Machine-learning estimates for real and hypothetical materials (not calculations).

When Sc8MnZn3Se16 [Fd-3m] is calculated with ML-r²SCAN and HSE06, the electronic dielectric constant is 7.16.
When Hf28Th5Ru28C11 (10-10) [P-6m2] is calculated with ML-r2SCAN, the electron work function is 3.78 eV.
We ran an ML model of a dielectric-dependent hybrid with spin–orbit coupling on the Ba0.5Ca0.5Zr0.75Hf0.25O3/BaHfxTi1−xO3 (x = 0.5) heterojunction, coherently strained to (001)-oriented BaSnO3 (remark: this method failed a lab check) and found that its valence band offset of Ba0.5Ca0.5Zr0.75Hf0.25O3 with respect to BaHf0.5Ti0.5O3 is -0.43 eV.
When tetragonal IrO2 (100) on tetragonal AgAlTe2 (110) is calculated with ML-r²SCAN+rVV10 with HSE06 band edges (remark: this method failed a lab check), the n-SBH is 1.50 eV.
When Ba3Mg2GeBe3Sb6 (010) [P2/m] is calculated with ML-r2SCAN, the surface energy σ is 0.53 J m-2.
We ran ML-r²SCAN+rVV10 on tetragonal NdOBr (001) on a tetragonal Dy2O2Te (103) substrate (remark: this method failed a lab check) and found that its interfacial work of separation is 0.47 J m-2.
We ran ML-r²SCAN+rVV10 on amorphous Y71Ta19Hf10 oxide (remark: a learned potential made the glass) and found that its E-modulus is 116 GPa.
When orthorhombic Co2Si (001) on cubic BaO (100) is calculated with ML-r²SCAN+rVV10 with HSE06 band edges (remark: this method failed a lab check), the n-SBH is 0.73 eV.
When Be(Sr) in Sr4SbAsO [I4mm] is calculated with ML-r²SCAN+rVV10 with HSE06 band edges (remark: further charges may be stable), the acceptor ionization energy (0/1−) is 1.83 eV.
We ran ML-r²SCAN, quasi-harmonic to first order on CdPd2O4 [I41/a] and found that its average linear CTE at 300 K (r2SCAN) is 8.0 10⁻⁶/K.
When Y7H2O7F5 [P-1] (temperature: 300) is calculated with ML-r2SCAN, the isotropic average of the lattice thermal conductivity tensor at 300 K without isotopic disorder (phonon Boltzmann equation, r2SCAN meta-GGA) is 4.3 W m-1 K-1.
We ran ML-r2SCAN on tantalum hafnium lanthanum oxynitride glass (Ta0.51Hf0.29La0.2O1.847N0.205) (remark: a learned potential made the glass) and found that its ε_s is 21.2.
We ran ML-r²SCAN+D3 on Ga–Ge–Si glass (32 at.% Ga, 20 at.% Ge and 48 at.% Si) (remark: a learned potential made the glass) and found that its formation energy per atom is -0.43 eV atom⁻¹.
When amorphous Si95Ti5 oxynitride with 20% N is calculated with an ML model of a learned potential, the mass density is 2.44 g/cm³.
When the (010) surface of La3Cr3PdPbF24 [P2/c] is calculated with ML-r2SCAN, the VBM depth below vacuum is 7.36 eV.
We ran ML-r²SCAN+rVV10 with HSE06 band edges on trigonal Pd3P2S8 (0001) deposited on tetragonal Ca4Bi2O (001) and found that its valence band offset of Pd3P2S8 with respect to Ca4Bi2O is -2.64 eV.